Rough figures, taken from calculations and perturbed at random

With approximate r2SCAN, we obtain for K on interstitial sites with charge +1 in HfO2 (polar orthorhombic) a migration barrier (along [1 0 0]) of 1.27 eV.